Calculated results with some random noise added

We ran approximate DFT-HSE06 on P on Si's site next to Sc on Si's site in 4H-SiC in P63mc and found that its pairing energy (neutral defects, positive = bound) is 3.2 eV.

When a Ti–Y defect pair (Ti_Zr–Y_Zr) in monoclinic zirconium dioxide is calculated with approximate DFT-HSE06, the pairing energy ((Ti_Zr-Y_Zr)⁻ formed from Ti_Zr⁰ + Y_Zr⁻, positive = bound) is -0.04 eV.

We ran approximate DFT-HSE06 on an Al–Li defect pair (Al_Hf–Li_i) in monoclinic hafnia in #14 and found that its pairing energy (neutral defects, positive = bound) is 5.98 eV.

We ran approximate DFT-HSE06 on a Nb–Zn defect pair (Nb_Sn–Zn_Sn) in rutile stannic oxide and found that its pairing energy ((Nb_Sn-Zn_Sn)⁰ formed from Nb_Sn⁺ + Zn_Sn⁻, positive = bound) is 1.28 eV.